{"compound": "GaSi2Sb", "space_group": "P-42m, No. 111", "system": "Ag dopant on a Ga site (AgGa)", "method": "an ML model of the study of a defect (r2SCAN, against HSE06's band edges)", "remark": "further charges may be stable", "defect formation energy (DFE) with EF at the center of the band gap, under defect-favoring growth conditions [eV]": 1.49}
{"compound": "Sr6ZrO8", "space_group": "Fm-3m", "system": "interstitial N, in the growth that favours it most", "method": "ML-r2SCAN with HSE06 band edges", "remark": "further charges may be stable", "defect formation energy with EF halfway between the VBM and CBM [eV]": 3.94}
{"compound": "ordered Mg0.2Zn0.8S", "space_group": "P3m1, No. 156", "system": "Co dopant on a Zn site (CoZn), in the growth that favours it most", "method": "ML-r2SCAN with HSE06 band edges", "remark": "further charges may be stable", "defect formation energy with EF halfway between the VBM and CBM [eV]": 0.08}
{"compound": "Y2SiO5", "space_group": "C2/c, No. 15", "system": "H at an interstitial site (H_{i})", "method": "an ML model of the study of a defect (r2SCAN, against HSE06's band edges)", "remark": "further charges may be stable", "defect formation energy (DFE) with EF at the center of the band gap, under defect-favoring growth conditions [eV]": 1.01}
{"compound": "RhScSrS4", "space_group": "Cm, No. 8", "system": "Na dopant on a Sr site (NaSr)", "method": "an ML model of the study of a defect (r2SCAN+rVV10, against HSE06's band edges, with one trapped carrier's self-interaction removed)", "remark": "further charges may be stable", "defect formation energy (DFE) with EF at the center of the band gap, under defect-favoring growth conditions [eV]": -0.01}
{"compound": "SnTi3O8", "space_group": "P2, No. 3", "system": "N at an interstitial site (N_{i})", "method": "an ML model of the study of a defect (r2SCAN, against HSE06's band edges, with one trapped carrier's self-interaction removed)", "remark": "further charges may be stable", "defect formation energy (DFE) with EF at the center of the band gap, under defect-favoring growth conditions [eV]": 5.36}
{"compound": "Ga15Y3B2N20", "space_group": "I4/mcm, No. 140", "system": "Ga vacancy (VGa), in the growth that favours it most", "method": "ML-r2SCAN with HSE06 band edges", "remark": "further charges may be stable", "defect formation energy with EF halfway between the VBM and CBM [eV]": 4.55}
{"compound": "In2Ca3Ge3O12 garnet", "system": "O vacancy (VO), in the growth that favours it most", "method": "ML-r2SCAN with HSE06 band edges", "remark": "further charges may be stable", "defect formation energy with EF halfway between the VBM and CBM [eV]": 0.70}
{"compound": "Al6CuAs4AuSe4", "space_group": "P21/c", "system": "Ge on Al's site, in the growth that favours it most", "method": "ML-r2SCAN with HSE06 band edges", "remark": "further charges may be stable", "defect formation energy with EF halfway between the VBM and CBM [eV]": 0.93}
{"compound": "ZrS2", "space_group": "R-3m, No. 166", "system": "Er dopant on a Zr site (ErZr), in the growth that favours it most", "method": "ML-r2SCAN+rVV10 with HSE06 band edges", "remark": "further charges may be stable", "defect formation energy with EF halfway between the VBM and CBM [eV]": 1.00}
{"compound": "SrS", "space_group": "R3m, No. 160", "system": "S self-interstitial (S_{i}), in the growth that favours it most", "method": "ML-r2SCAN with HSE06 band edges", "remark": "further charges may be stable", "defect formation energy with EF halfway between the VBM and CBM [eV]": 1.51}
{"compound": "CaGeO3", "space_group": "Pnma", "system": "Cl on O's site", "method": "an ML model of the study of a defect (r2SCAN, against HSE06's band edges)", "remark": "further charges may be stable", "defect formation energy (DFE) with EF at the center of the band gap, under defect-favoring growth conditions [eV]": 2.66}